Values estimated by a neural network for possibly hypothetical materials:

Calculations on the (211) facet of cubic antiperovskite K₃OI with ML-r2SCAN yield an ionization energy of 2.18 eV.
Calculations on Na₃SrO₄ [#31] with ML-r²SCAN+U yield an electron effective mass of 8.8 electron masses.
With ML-HSE06 + spin-orbit coupling, we obtain for the InGaAs (68.75% In)/GaAsP (50% P) heterojunction, (001) orientation, at the in-plane lattice constant of GaSb (remark: this method failed a lab check) a hole barrier from the first layer into the second of -0.14 eV.
With ML-r²SCAN with HSE06 band edges, we obtain for a MgGa₂/AlGaN₂(0001) Schottky junction (remark: this method failed a lab check) an electron barrier of 1.86 eV.
Calculations on Ba₂Hf₃AgO₉ [#2] with ML-r2SCAN yield a bulk modulus of 152 GPa.
Calculations on MgDy2MoO6 [P21/c] with ML-HSE06 (remark: 4f levels left out) yield an estimated band gap of 1.78 eV.
Calculations on amorphous Si55Fe25Zr20 oxide with ML-r²SCAN+rVV10 (remark: a learned potential made the glass) yield a Young's modulus of 72 GPa.
With ML-r²SCAN+rVV10, we obtain for Bi₃SiS₆ [#36] a formation energy of -0.44 eV per atom.
With ML-r2SCAN, we obtain for LaTi₄N₅ [#2] an estimated band gap of 0.00 eV.
Calculations on the GaAs/InAlP (31.25% In) heterojunction, (001) orientation, at the in-plane lattice constant of InP with ML-HSE06 + spin-orbit coupling (remark: this method failed a lab check) yield a hole barrier from the first layer into the second of 0.71 eV.
Calculations on the Pt₃Sn(111)/monolayer MoSi₂N₄ contact with ML-r²SCAN+rVV10 yield a unrelaxed work of separation of 0.47 J/m².
With ML-r2SCAN, we obtain for ZrTi₂Ga [#10] a plasma frequency of 2.25 eV.
With ML-HSE06 + spin-orbit coupling, we obtain for the In₀.₉₃₇₅Ga₀.₀₆₂₅As₀.₉₃₇₅Sb₀.₀₆₂₅/CdSSe (31.25% Se) heterojunction, (001) orientation, at the in-plane lattice constant of InAs (remark: this method failed a lab check) an electron barrier from the first layer into the second of 0.37 eV.
Calculations on Fe on Hf's site in MgHfN2 [I41/amd] with an ML model of the study of a defect (r²SCAN, against HSE06's band edges) (remark: further charges may be stable) yield a defect's formation energy in mid-gap, under the growth that favours it of 2.42 eV.
With ML-r2SCAN, we obtain for a ReB₂/O-terminated diamond(001) Schottky junction an interface energy of -0.83 J/m².
Calculations on the PbF₂(110)–Bi(0001) interface with ML-r²SCAN+rVV10 with HSE06 band edges yield an electron barrier of 2.53 eV.
With ML-HSE06, we obtain for the (100) facet of LiTl₂US₄ [#10] (from the bulk band edges) an ionization energy of 4.77 eV.
With ML-HSE06, we obtain for Y3TaO7 [Cmcm] an electronic permittivity of 4.01.
With ML-r²SCAN with HSE06's shift, we obtain for amorphous GeO₂-Bi₂O₃ (molar ratio 81.7:18.3) (remark: a learned potential made the glass; this method failed a lab check) an estimated Tauc gap of 4.28 eV.
With ML-r²SCAN+rVV10, we obtain for a neutral selenium monovacancy (V_Se) in CuInSe₂ [#26] (Se-rich) a formation energy of 2.25 eV.
With ML-r²SCANh, we obtain for Nb₂Ga₂Cu₂Ge₂O₁₃ [#167] a static dielectric constant of 25.5.
Calculations on the (112) facet of Ti₄GaB₂ [#63] with ML-r2SCAN yield an adsorption energy of H by r2SCAN of -1.35 eV.
With ML-r2SCAN, we obtain for Ca₄₈Zn₁₆Pd₇Pt [#10] a bulk modulus of 28.3 GPa.
Calculations on Mo alloyed with Br (T = 450 K) with ML-r2SCAN yield a free energy of segregation to grain boundaries of -1.80 eV.